Surrogate-model predictions for real and hypothetical materials

Crystal & Space group & Theory & Result \\
\hline
hexagonal SrMg3In & No. 186 & ML-r2SCAN & V/N 28.0 Å3/atom \\
tetragonal Sc4In2TeSe6 & No. 82 & ML-r2SCAN+rVV10 & elastic stiffness constant C44 15.8 GPa \\
orthorhombic La3PuS7 & No. 44 & ML-r2SCAN+rVV10 & maximum integrated spin magnetization within an atomic sphere 3.97 μB \\
tetragonal Mn2FeAu2 & No. 139 & ML-r2SCAN & σ_abs/V for a small spherical nanoparticle in water at λ = 400–700 nm 17.1 μm²/μm³ \\
rhombohedral InSiTe3 & No. 148 & ML-r2SCAN shifted to the HSE06 gap + SOC & refractive index for 589 nm light polarised normal to the c axis 4.24 \\
tetragonal STiRhIn2 & No. 119 & ML-r2SCAN & width of the energy range where the principal components of Re ε differ in sign 0.000 eV \\
film of BiOCl(001) (P4/nmm) on PbBi2S4(001) (Pnma) & - & ML-r2SCAN+rVV10 with HSE06 band edges & band offset CBM(BiOCl) − CBM(PbBi2S4) -0.02 eV \\
Zr7Al2Cu2Ge2Pd & I-4m2 & ML-r2SCAN & electronic density of states at the Fermi level N(EF) 0.74 per eV per atom \\